Rough figures, taken from calculations and perturbed at random.

We consider the complex formed by a Mg substitutional on Hf and a N substitutional on O in o-hafnia (Pca2_1) (remark: the host may rearrange around Mg_Hf–N_O(+5); Mg_Hf–N_O(+5) may not be converged), for which the approximate hybrid DFT (HSE06) metastable (5+/4+) defect level above the top of the valence band is 1.05 eV.
For reference, the approximate hybrid DFT (HSE06) dopant energy difference (Si0.5Ge0.5 interior minus Si interior) for Te replacing Ge or Si at the interface between Si0.5Ge0.5 and the Si(001) substrate (1.69×10¹⁴ per cm²) (remark: the alloy is an ordered stand-in) is 0.17 eV.
Checked the approximate hybrid DFT (HSE06) (-/2-) defect level above the top of the valence band for the complex formed by a P substitutional on S and a P substitutional on S in 2H-molybdenum disulphide (remark: P_S–P_S(-1) has its parts in two layers; P_S–P_S(-2) has its parts in two layers) and got -0.22 eV.
The short answer is that the approximate PBE0 (4+/3+) defect level above the top of the valence band for the complex formed by a Mo substitutional on In and a Si substitutional on In in c-indium(III) oxide is 1.76 eV.
The pair binding energy for (Ge_Al-Y_Al)^3- formed from Ge_Al^3- + Y_Al^0 (positive if bound) that approximate PBE0 assigns to the complex formed by a Ge substitutional on Al and an Y substitutional on Al in corundum (aluminum oxide) (remark: Ge_Al–Y_Al(-3) may not be converged; some electrons of Ge_Al–Y_Al(-3) may be the host's own; some electrons of Ge_Al(-3) may be the host's own) is about 0.62 eV.
Density functional theory with approximate DFT (r2SCAN) puts the unrelaxed Wad for crystalline Cr3Be in contact with amorphous ZrO2, with 2 interfacial O atoms per nm² (remark: a learned potential made the glass) at 3.32 J/m^2.
Next is interstitial Cl at the Si0.5Ge0.5/Si(111) interface (1.95×10¹⁴ per cm²) (remark: the alloy is an ordered stand-in), where approximate hybrid DFT (HSE06) puts the E_seg (from bulk Si) at about -0.2 eV.
Here the metastable (3+/2+) defect level below the bottom of the conduction band for the complex formed by a vacancy on the Se sublattice and a vacancy on the Se sublattice in zinc(II) selenide is given by approximate hybrid DFT (HSE06) as 1.6 eV.
The value we adopt for the approximate r2SCAN+rVV10 with HSE06 band edges Ec − EF at the interface of a W(110) coating on polar orthorhombic hafnia-type ZrO2(210) is about 1.95 eV.
Approximate PBE0 puts the (5+/2+) defect level above the top of the valence band for N on O's site next to W on In's site in InGaZnO4 (P2/m, an ordered alloy) (remark: N_O–W_In(+5) is lower with its parts further apart; the host may rearrange around N_O–W_In(+5); N_O–W_In(+5) may not be converged) at 0.5 eV.
[approximate DFT (r2SCAN)] The migration barrier height along [0 0 1] for Pd diffusing interstitially in zircon-type ZrSiO4 (I4_1/amd, neutral) is 0.10 eV.
Approximate hybrid DFT (HSE06) | Ge on (111) Si with Al substitution for either Ge or Si at the interface (1.95×10¹⁴ per cm²) | site energy when replacing a host atom in the second germanium atomic layer, with the main interface site taken as zero | about 0.01 eV
The table lists the approximate hybrid DFT (HSE06) metastable (-/2-) defect level below the bottom of the conduction band for C on N's site next to a vacancy of Al in wurtzite AlN (P63mc) (remark: C_N–v_Al can rearrange into a lower defect) as 3.6 eV.
Approximate hybrid DFT (HSE06) | Al on B's site next to C on B's site in h-BN (P63/mmc) | pair binding energy for Fermi energy at mid-gap (positive if bound) | 0.5 eV
Turning to migration of the Mg_Ga–V_Ga pair in β-gallium(III) oxide (C2/m, -4 charge state) (remark: The guest and the vacancy have formal charges of one sign, so they may repel, and be kept together only by the definition), the approximate hybrid DFT (HSE06) migration barrier height along [0 1 0] amounts to 2.33 eV.
Density functional theory with approximate r2SCAN+rVV10 with HSE06 band edges puts the valence band offset of MgGeO3 with respect to Ga2Te5 for MgGeO3(110) grown on Ga2Te5(121) at -2.56 eV.
The lowest energy found relative to the nearest-neighbour configuration for defects 3.53 Å apart in charge state -4 for the complex formed by a C substitutional on O and a C substitutional on O in o-hafnia (Pca2_1) (remark: a level of C_O–C_O may be missing), according to approximate DFT (r2SCAN), is about -0.10 eV.
